Provenance: each value below was estimated by a machine-learned model emulating the named method, and none was calculated or measured. Some random noise has been added.

Using ML-estimated HSE, we find that the binding energy (positive means attraction) for neutral pair from neutral constituents for the (Br_C–V_C) defect complex in 4H-SiC is about 3.15 eV.
The ML-estimated HSE prediction for the binding energy (positive if they attract) (between neutral defects) of nitrogen replacing oxygen complexed with nickel replacing scandium in cubic Sc₂O₃ is 0.9 eV.
Applied to a complex of Zn-site vanadium and Na in an interstitial position in zinc-blende ZnS (F4̄3m), ML-estimated HSE gives the binding energy Eb for neutral defects (energy released on pairing) as about 0.93 eV.
Method: ML-estimated HSE; property: complex binding energy (> 0 is attractive) for neutral pair from neutral constituents; structure: the B_Mo-Br_S complex in 2H-molybdenum(IV) sulfide; value: 1.6 eV.
